ML-r2SCAN with HSE06 band edges predicts that VH$_{2}$/Si(111) (remark: this method failed a lab check) has a hole barrier height of 0.76 eV.

ML-r2SCAN gives the Cu-Be compound Cu$_{4}$Be in C2/m a Weiss temperature of 113 K.

ML-r2SCAN gives MgPd5Al2 in Pbam an imaginary part of the relative permittivity at 633 nm of 20.5.

ML-r2SCAN+rVV10, against HSE06's band edges predicts that Pd substituting for Ag ($\mathrm{Pd_{Ag}}$) in LiAgCdSiS$_{4}$ in I-4 has an ionisation energy of the defect's deepest level with respect to the closer band edge of 1.15 eV.

ML-r2SCAN predicts that Fe$_{5}$RuTe$_{6}$ (iron ruthenium telluride) in Cmmm has a v$_{m}$ of 1.95 km s⁻¹.

ML-r2SCAN gives Ti$_{2}$MnFeSi$_{2}$ (titanium manganese iron silicide) in Pmc2$_{1}$ a Young's modulus of elasticity of 231 GPa.

ML-HSE06 predicts that KAsO3 in P-1 has a predicted electronic band gap E$_{g}$ with SOC included of 5.37 eV.

ML-r2SCAN gives the Ca-Zn compound Ca$_{4}$Zn$_{3}$ in R-3 a C$_{13}$ of 18 GPa.